{"compound": "indium monotelluride (100) [Fm-3m]/silicon (111) [Fd-3m] interface", "method": "ML-r2SCAN+rVV10", "remark": "this method failed a lab check", "interfacial work of separation [J/m2]": 1.61}
{"compound": "a-Ge28Sb8Se52Te12", "method": "ML-r2SCAN+D3", "remark": "a learned potential made the glass", "estimated band gap excluding tail states [eV]": 1.46}
{"compound": "Ta2Si(001) slab", "space_group": "Pbcn, orthorhombic", "method": "ML-r2SCAN", "surface energy γ [J/m2]": 2.76}
{"compound": "Sc3CoC4/aluminum antimonide (001) Schottky contact", "method": "ML-r2SCAN", "interfacial energy [J/m2]": 0.28}
{"compound": "a-Hf0.64Ta0.19Si0.17O2.095", "method": "ML-r2SCAN+rVV10", "remark": "a learned potential made the glass", "E-modulus [GPa]": 119}
{"compound": "amorphous Ge40S43Te17", "method": "ML-r2SCAN+rVV10", "remark": "a learned potential made the glass", "formation energy [eV per atom]": -0.15}
{"compound": "iridium monosilicide (011) [Pnma]/zinc monoantimonide (100) [Pbca] Schottky contact", "method": "ML-r2SCAN+rVV10 with HSE06 band edges", "remark": "this method failed a lab check", "n-type Schottky barrier height [eV]": 0.67}
{"compound": "PdIr2AgSc4", "space_group": "R-3m, rhombohedral", "method": "ML-r2SCAN", "estimated band-gap energy [eV]": 0.00}
{"compound": "Y in hcp Co at 650 K", "method": "ML-r2SCAN", "grain boundary segregation free energy [eV]": -1.37}
{"compound": "InBa(010) slab", "space_group": "Cmcm, orthorhombic", "method": "ML-r2SCAN+rVV10", "vacuum work function [eV]": 2.22}
{"compound": "Au3Hf8Y2Ca3SrTe6", "space_group": "Cmmm, orthorhombic", "method": "ML-r2SCAN", "estimated band-gap energy [eV]": 0.00}
{"compound": "monolayer arsenene on NiSi2(110)", "method": "ML-r2SCAN+rVV10 with HSE06 band edges", "remark": "this method failed a lab check", "n-type Schottky barrier height [eV]": 0.68}
{"compound": "SnPd5Ge", "space_group": "P4/mmm, tetragonal", "method": "ML-PBEsol+SOC", "bulk resistivity at room temperature [uOhm cm]": 12.0}
{"compound": "a-As2Si17Te81", "method": "ML-HSE06", "remark": "a learned potential made the glass", "estimated band gap excluding tail states [eV]": 1.43}
{"compound": "a-SiO2/a-HfO2 heterostructure with a ternary oxide interlayer of 75 cation% Be and 25 cation% Na", "method": "ML-r2SCAN", "remark": "a learned potential made the glass; this method failed a lab check; the HfO2 is largely crystalline", "ΔVt [V]": -0.413}
{"compound": "CrAgSrSe3", "space_group": "P2_1/m, monoclinic", "system": "substitutional F on the Se site (F_Se)", "method": "ML-r2SCAN+rVV10 with HSE06 band edges", "remark": "further charges may be stable", "donor level (+/0) above E_v [eV]": 0.83}
{"compound": "amorphous SiO2/HfO2 with a mixed-oxide dipole layer (50% In, 50% V, 10.9×10¹⁴ cations/cm²)", "method": "ML-r2SCAN", "remark": "a learned potential made the glass; this method failed a lab check; the HfO2 is largely crystalline", "ΔVt [V]": -0.144}
{"compound": "amorphous Hf82Mg12Al6 oxynitride with 31% N", "method": "ML-r2SCAN+rVV10", "remark": "a learned potential made the glass", "formation energy [eV per atom]": -2.98}
{"compound": "HfSn on amorphous HfO2", "method": "ML-r2SCAN", "remark": "a learned potential made the glass", "ideal work of separation with unrelaxed surfaces [J/m2]": 1.85}
{"compound": "W2AgYO8", "space_group": "P-1, triclinic", "method": "ML-r2SCAN", "estimated band-gap energy [eV]": 2.32}
{"compound": "Zn2Pt5Si", "space_group": "Pbam, orthorhombic", "method": "ML-r2SCAN", "Drude plasma energy ħΩ_p [eV]": 2.96}
{"compound": "gallium (111) [Cmce]/HfIr3 (111) [Pm-3m] interface", "method": "ML-r2SCAN+rVV10", "remark": "this method failed a lab check", "interfacial work of separation [J/m2]": 3.72}
{"compound": "chromium antimonide (0001) [P6_3/mmc]/tin (110) [I4_1/amd] interface", "method": "ML-r2SCAN+rVV10", "remark": "this method failed a lab check", "interfacial work of separation [J/m2]": 2.09}
{"compound": "Pd2Co3Nb15HfO48", "space_group": "C2, monoclinic", "method": "ML-HSE06", "estimated band-gap energy [eV]": 2.66}